Surrogate-model predictions

crystal, symmetry, system, method, migration barrier [eV]
polar orthorhombic HfO2, -, "Sr interstitial migration, q = +2", ML-estimated r2SCAN, 2.02
Al2O3, C2/m, "Fe migration by the interstitial mechanism, θ-phase, charge 0", ML-predicted r2SCAN, 0.15
diamond-cubic C, -, "Ni interstitial migration, q = +2", ML-predicted r2SCAN, 1.11
tetragonal O2Zr, -, "Ni interstitial migration, q = +2", ML-r2SCAN, 2.27
MgO, -, "Sb interstitial migration, q = +1", surrogate HSE06, 0.8
CdTe, -, "Co interstitial migration, q = 0", ML-predicted HSE06, 0.35
3C-CSi, -, "V_{C}-mediated I_{C} diffusion, q = +1", surrogate HSE06, 6.01
zinc-blende SZn, -, "V_{Zn}-mediated W_{Zn} diffusion, q = -1", ML-predicted r2SCAN, 1.82